Approximate values: calculated results with some random noise added.

For a system consisting of Al replacing Ga or In at the interface of In₀.₂₅Ga₀.₇₅As grown on GaAs(001) (1.56×10¹⁴/cm²), the approximate HSE06 segregation energy (from the interior of In0.25Ga0.75As) is 0.04 eV.
As for MoB on Si(111) (remark: this method failed its lab check), the hole barrier with approximate r2SCAN with HSE06 band edges comes out at 0.56 eV.
Using approximate r2SCAN with HSE06 band edges, we find that the electron barrier for the Pd₃Pb–SiGe(100) interface (remark: this method failed its lab check) is 0.9 eV.
The transition level below conduction band (-3/-7) obtained with approximate HSE06 for the C_Si–O_N complex in beta-silicon nitride (remark: some electrons of C_Si–O_N(-3) may be the host's own; C_Si–O_N(-7) can rearrange into a lower defect; the host may rearrange around C_Si–O_N(-7); C_Si–O_N(-7) may not be converged; some electrons of C_Si–O_N(-7) may be the host's own) is about 0.10 eV.
As for the Cl_C–Cᵢ complex in 4H-silicon carbide (remark: Cl_C–C_i(+1) has rearranged away from the named sites), the binding energy (positive if they attract) (Fermi level at mid-gap) with approximate HSE06 comes out at 3.4 eV.
For a silica(100) (I-42d)/AlGaAs₂(100) [zincblende (110)] junction, the approximate r2SCAN+rVV10 with HSE06 band edges valence offset (film less substrate) is -3.90 eV.
Going by approximate r2SCAN, the upper bound on the migration barrier (in all three dimensions) for zinc-vacancy-assisted migration of zinc-site calcium in zinc oxide (q=-2) should be about 1.1 eV.
Turning to the In₀.₁₂₅Ga₀.₈₇₅Sb/In₀.₁₈₇₅Al₀.₈₁₂₅Sb heterojunction on InAs₀.₅₆₂₅Sb₀.₄₃₇₅(001), the approximate HSE06 with spin–orbit coupling electron barrier from the first layer into the second amounts to 1.07 eV.
Applied to 1L-BiBrTe/1L-zirconium nitride bromide (remark: this method failed a lab check: barrier for holes), approximate r2SCAN+rVV10 with HSE06 band edges gives the hole barrier from the lower sheet into the upper as about -1.3 eV.
According to approximate r2SCAN+rVV10 with HSE06 band edges, the electron barrier from the lower sheet into the upper for 1L-Mo₀.₂₅W₀.₇₅Se₂/1L-hafnium nitride chloride equals about 0.55 eV.
